Rough figures, taken from calculations and perturbed at random.

According to approximate PBE0, the (3+/+) thermodynamic transition level above the valence band edge for the F_O–N_O center in alpha-quartz germanium dioxide (remark: the host may rearrange around F_O–N_O(+3); F_O–N_O(+3) may not be converged; F_O–N_O(+1) has rearranged away from the named sites) equals 1.3 eV.
Based on approximate PBE0, the (2+/0) thermodynamic transition level above the valence band edge for F on O's site next to Si on Y's site in cubic Y2O3 (Ia-3) is estimated at 4.4 eV.
In approximate r2SCAN, the (0/2-) thermodynamic transition level above the valence band edge associated with the Si_Zr–Oᵢ center in monoclinic zirconia (No. 14) is about 1.61 eV.
For reference, the approximate PBE0 (0/-) thermodynamic transition level above the valence band edge for Vac_O in alpha-quartz silica (No. 154) is about 8.2 eV.
Approximate PBE0 | the Sn_Ga–Ti_Ga center in β-gallium oxide | (2+/+) thermodynamic transition level above the valence band edge | 3.63 eV
We consider the C_B–N_B center in hexagonal boron nitride (remark: some electrons of C_B–N_B(-2) may be the host's own), for which the approximate PBE0 (-/2-) thermodynamic transition level above the valence band edge is about 5.08 eV.
The approximate r2SCAN result for the (+/0) thermodynamic transition level above the valence band edge of Y on Hf's site in HfO2 (Pca21) (remark: the host may rearrange around Y_Hf(+1)) is about 0.04 eV.
Approximate HSE06 (+/0) thermodynamic transition level above the valence band edge for the Cl_C–Sc_Si center in 4H-silicon carbide: about 2.2 eV.
We report the approximate HSE06 (2-/4-) thermodynamic transition level above the valence band edge for the Ge_Al–Nᵢ center in wurtzite aluminum nitride (remark: the host may rearrange around Ge_Al–N_i(-4); Ge_Al–N_i(-4) may not be converged) as 5.39 eV.
For Si on Al's site next to Zr on Al's site in alpha-Al2O3 (R-3c), the (0/2-) thermodynamic transition level above the valence band edge expected from approximate HSE06 is 7.35 eV.
Entry for the La_Hf–Si_Hf center in hafnon (hafnium silicate) (remark: the host may rearrange around La_Hf–Si_Hf(+1)): approximate PBE0 (2+/+) thermodynamic transition level above the valence band edge = 0.27 eV.
Within the approximate PBE0 approximation, the (2+/+) thermodynamic transition level above the valence band edge for C on Al's site next to La on Al's site in α-Al2O3 (R-3c) takes the value 1.84 eV.
